Machine-learning estimates, not calculations

Crystal & Theory & Remark & Ideal work of separation [J/m²] \\
\hline
rhombohedral Sb$_{2}$Te$_{2}$Se (0001) grown on rhombohedral Y$_{6}$WO$_{12}$ (10$\bar{1}$1) & ML-estimated r²SCAN+rVV10 & - & 0.38 \\
L12 NbRh$_{3}$ (100) grown on tetragonal Ba$_{4}$Sb$_{2}$O (001) & ML-estimated r²SCAN+rVV10 & this method failed a lab check: work of separation & 1.87 \\
R-3m KDyS2(0001) on Imma Ca3GeO(110) & ML-estimated r²SCAN+rVV10 & - & 0.41 \\
L12 NbIr$_{3}$ (111) grown on orthorhombic BaSiO$_{3}$ (001) & ML-estimated r²SCAN+rVV10 & this method failed a lab check: work of separation & 1.32 \\
cubic TaC (100) grown on tetragonal RbN$_{3}$ (101) & ML-estimated r²SCAN+rVV10 & this method failed a lab check: work of separation & 0.65 \\
hexagonal Hf (10$\bar{1}$0) grown on tetragonal Zr$_{9}$S$_{2}$ (001) & ML-estimated r²SCAN+rVV10 & - & 3.68 \\
cubic TiRu (111) grown on cubic YPt$_{3}$ (111) & ML-estimated r²SCAN+rVV10 & - & 3.76 \\
P4/nmm ZrS(001) on Fm-3m Rh(111) & ML-estimated r²SCAN+rVV10 & - & 2.55 \\
orthorhombic NiGe (101) grown on tetragonal CuAu (001) & ML-estimated r²SCAN+rVV10 & - & 3.09 \\
monoclinic Nb$_{2}$O$_{5}$ (100) grown on ε-ZnO$_{2}$H$_{2}$ (010) & ML-estimated r²SCAN+rVV10 & - & 1.19 \\
Hf (0001) on top of Ca-terminated CaTiO$_{3}$ (010) & ML-estimated r²SCAN+rVV10 & this method failed a lab check: a work of adhesion's change between two substrates & 1.56 \\
I-42d CuGaS2(101) on P21/m ZrSe3(001) & ML-estimated r²SCAN+rVV10 & - & 0.31 \\
monoclinic ScTaO$_{4}$ (010) grown on tetragonal SrMoO$_{4}$ (101) & ML-estimated r²SCAN+rVV10 & - & 0.86 \\
P6422 TaSi2(0001) on Pm-3m Ni3Si(111) & ML-estimated r²SCAN+rVV10 & - & 5.02 \\
orthorhombic BaAg$_{2}$ (011) grown on orthorhombic ZrSi (001) & ML-estimated r²SCAN+rVV10 & - & 1.4 \\
hexagonal HfB$_{2}$ (11$\bar{2}$0) grown on cubic Ge (111) & ML-estimated r²SCAN+rVV10 & this method failed a lab check: work of separation & 2.81 \\
tetragonal WB (001) grown on α-MoGe$_{2}$ (001) & ML-estimated r²SCAN+rVV10 & - & 3.43 \\
δ-NbN (100) grown on rhombohedral AlF$_{3}$ (01$\bar{1}$2) & ML-estimated r²SCAN+rVV10 & this method failed a lab check: work of separation & 0.67 \\
cubic InSb (110) grown on orthorhombic Ca$_{3}$SiO (001) & ML-estimated r²SCAN+rVV10 & - & 1.32 \\
antiperovskite Ti$_{3}$InN (111) grown on β-Ta$_{2}$N (0001) & ML-estimated r²SCAN+rVV10 & - & 5.07 \\
β-Mo$_{2}$N (001) grown on tetragonal Y$_{2}$BiO$_{2}$ (001) & ML-estimated r²SCAN+rVV10 & - & 2.22 \\
Fd-3m NdMg2(111) on Im-3m W(110) & ML-estimated r²SCAN+rVV10 & - & 3.15 \\
cubic InSb (110) grown on monoclinic HgCdO$_{2}$ (100) & ML-estimated r²SCAN+rVV10 & - & 0.81 \\
P63/mmc Nb2GaC(0001) on P-6m2 MoP(10-10) & ML-estimated r²SCAN+rVV10 & - & 4.61 \\
orthorhombic Pd$_{2}$B (110) grown on cubic SrTe (100) & ML-estimated r²SCAN+rVV10 & this method failed a lab check: work of separation & 1.15 \\
tetragonal Rb$_{2}$HgO$_{2}$ (001) grown on trigonal SrZn$_{2}$P$_{2}$ (10$\bar{1}$1) & ML-estimated r²SCAN+rVV10 & - & 0.39 \\
hexagonal V$_{2}$AlC (0001) grown on Heusler Co$_{2}$MnGe (100) & ML-estimated r²SCAN+rVV10 & - & 5.44 \\
Im-3m Mo(111) on Fd-3m Pd13Te3(111) & ML-estimated r²SCAN+rVV10 & - & 4.78 \\
cubic LaH$_{2}$ (111) grown on orthorhombic LaOS (110) & ML-estimated r²SCAN+rVV10 & this method failed a lab check: work of separation & 2.07 \\
Fm-3m ScB12(100) on Fd-3m ScNi2(100) & ML-estimated r²SCAN+rVV10 & - & 4.23 \\
AgMg (110) on top of CoO-terminated PtCoO$_{2}$ (01$\bar{1}$1) & ML-estimated r²SCAN+rVV10 & this method has passed no lab check, and failed one on pairs that react & 2.31 \\
L12 ThRh$_{3}$ (100) grown on triclinic Nb$_{2}$Se$_{9}$ (001) & ML-estimated r²SCAN+rVV10 & this method failed a lab check: work of separation & 3.32 \\